amorphous Si–In–W–Ga–O (19.3 at.% Si, 7.5 at.% In, 3.7 at.% W, 3.4 at.% Ga and 66.1 at.% O) by ML-r2SCAN+rVV10 (remark: a learned potential made the glass) -> Young's modulus 63 GPa
amorphous P0.6Ta0.4O2.5 on InGaAs2 by ML-r2SCAN with hybrid band edges (remark: a learned potential made the glass; this method failed a lab check) -> electron barrier height 2.70 eV
Ba3Tl10Cl16 (space group I4/m), (Ba_Tl + Tl_Ba) defect complex, charge: 0 by ML-r2SCAN+rVV10 -> antisite pair formation energy (nearby sites) 0.26 eV
Zn3As2Se6 (space group I-43m), W on As's site by ML-hybrid DFT (HSE06) (remark: further charges may be stable) -> (0/-) defect level above the top of the valence band 2.02 eV
glassy Si0.35Ga0.25Sn0.25In0.15O1.8 by ML-r2SCAN with HSE06's shift (remark: a learned potential made the glass; this method failed a lab check) -> estimated Tauc gap energy ET 3.42 eV
Ni3Sb4O6F6 (space group I-43m), neutral O vacancy, O-rich by ML-r2SCAN+U -> defect formation energy 4.01 eV
tetragonal SnO2 (100) grown on orthorhombic AlInN2 (100) [wurtzite (11-20)] by ML-r2SCAN+rVV10 with HSE06 band edges -> valence band discontinuity ΔEv (positive if higher in the film) -1.49 eV
junction between SrSnO3 and La0.5Bi0.5AlO3 on SmScO3(001) by an ML model of a dielectric-dependent hybrid + SOC (remark: this method failed a lab check) -> valence band discontinuity ΔEv (positive if higher in the first layer) -0.83 eV
glassy Zr0.79Ta0.17Mg0.04O2.045 by ML-r2SCAN+rVV10 (remark: a learned potential made the glass) -> Young's modulus 132 GPa
Sb4S3 (space group R-3c) by ML-r2SCAN+rVV10 -> mean linear CTE at 300 K 16.6 ×10⁻⁶ K⁻¹
glassy Ta0.49La0.36Sr0.15O1.915 by ML-DFT (r2SCAN) (remark: a learned potential made the glass) -> static relative permittivity εr 19.0
cubic BaTe (100)/cubic Ge (100) by ML-r2SCAN+rVV10 (remark: this method failed a lab check) -> ideal work of separation (W_sep) 0.66 J m⁻²
amorphous SiO2/HfO2 interface modified by an oxide layer of 75 at.% Ce and 25 at.% C on a cation basis by ML-DFT (r2SCAN) (remark: a learned potential made the glass; this method failed a lab check; the HfO2 is largely crystalline) -> threshold voltage shift ΔVth -0.554 V
C8H6F2Cl2CuN4 (space group P21/c), (210) surface, from the bulk band edges by ML-r2SCAN+rVV10 -> E_vac − E_VBM 6.32 eV
In4Ru4Pd2Sr (space group I4mm) by ML-DFT (r2SCAN) -> elastic shear modulus 44.1 GPa
BaAlZn2Ir (space group I4mm) by ML-DFT (r2SCAN) -> bulk resistivity at room temperature 31.6 μΩ cm